Rough figures, taken from calculations and perturbed at random.

Approximate r2SCAN predicts the solute–vacancy binding energy E_b (E_b > 0 for attraction) for vacancy-mediated Re diffusion on the Cu sublattice in fcc copper (Fm-3m, #225) (remark: The lowest form has the vacancy as far from the guest as the definition allows, so they may repel, and be kept together only by the definition) to be 0.06 eV.
For reference, the approximate r2SCAN solute–vacancy binding energy E_b (E_b > 0 for attraction) for vacancy-mediated Al diffusion on the Ag sublattice in fcc elemental silver (Fm-3m, #225) is 0.14 eV.
We consider vacancy-mediated Cu diffusion on the Rh sublattice in fcc metallic rhodium (Fm-3m, #225), for which the approximate r2SCAN solute–vacancy binding energy E_b (E_b > 0 for attraction) is about 0.01 eV.
Next is vacancy-mediated Pd diffusion on the Mo sublattice in bcc molybdenum (Im-3m, #229), where approximate r2SCAN puts the solute–vacancy binding energy E_b (E_b > 0 for attraction) at about 0.6 eV.
The solute–vacancy binding energy E_b (E_b > 0 for attraction) for vacancy-mediated vanadium diffusion on the Nb sublattice in bcc niobium metal (Im-3m, #229), according to approximate r2SCAN, is 0.18 eV.
For the solute–vacancy binding energy E_b (E_b > 0 for attraction) for vacancy-mediated Nb diffusion on the W sublattice in bcc tungsten (Im-3m, #229), the approximate r2SCAN value is -0.02 eV.
The approximate r2SCAN solute–vacancy binding energy E_b (E_b > 0 for attraction) for vacancy-mediated Sn diffusion on the Al sublattice in fcc aluminum (Fm-3m, #225) is about 0.39 eV.
If approximate r2SCAN is used for vacancy-mediated Cu diffusion on the Pt sublattice in fcc platinum (Fm-3m, #225), the resulting solute–vacancy binding energy E_b (E_b > 0 for attraction) is about 0.0 eV.
Entry for Ru migration by the vacancy mechanism in Au (Fm-3m, fcc, on Au's site, paired with a vacancy of Au): approximate r2SCAN solute–vacancy binding energy E_b (E_b > 0 for attraction) = 0.01 eV.
The table lists the approximate r2SCAN solute–vacancy binding energy E_b (E_b > 0 for attraction) for vacancy-mediated Ru diffusion on the Ni sublattice in fcc nickel (Fm-3m, #225) as about 0.0 eV.
Approximate r2SCAN puts the solute–vacancy binding energy E_b (E_b > 0 for attraction) for vacancy-mediated Mn diffusion on the Ni sublattice in fcc nickel (Fm-3m, #225) at 0.05 eV.
For vacancy-mediated Cu diffusion on the Ru sublattice in hcp ruthenium metal (P63/mmc, #194), we find the approximate r2SCAN solute–vacancy binding energy E_b (E_b > 0 for attraction) to be 0.3 eV.
For vacancy-mediated In diffusion on the Rh sublattice in fcc metallic rhodium (Fm-3m, #225), the approximate r2SCAN solute–vacancy binding energy E_b (E_b > 0 for attraction) is about 0.20 eV.
The approximate r2SCAN functional places the solute–vacancy binding energy E_b (E_b > 0 for attraction) for vacancy-mediated Pd diffusion on the W sublattice in bcc tungsten (Im-3m, #229) at 0.64 eV.
Within the approximate r2SCAN approximation, the solute–vacancy binding energy E_b (E_b > 0 for attraction) for vacancy-mediated Pd diffusion on the Rh sublattice in fcc metallic rhodium (Fm-3m, #225) takes the value about 0.1 eV.
For reference, the approximate r2SCAN solute–vacancy binding energy E_b (E_b > 0 for attraction) for vacancy-mediated Ti diffusion on the Pt sublattice in fcc platinum (Fm-3m, #225) (remark: The lowest form has the vacancy as far from the guest as the definition allows, so they may repel, and be kept together only by the definition) is 0.01 eV.
If approximate r2SCAN is used for vacancy-mediated Re diffusion on the Ni sublattice in fcc nickel (Fm-3m, #225), the resulting solute–vacancy binding energy E_b (E_b > 0 for attraction) is 0.08 eV.
For reference, the approximate r2SCAN solute–vacancy binding energy E_b (E_b > 0 for attraction) for Cu migration by the vacancy mechanism in Mo (Im-3m, bcc, on Mo's site, paired with a vacancy of Mo) is 0.1 eV.
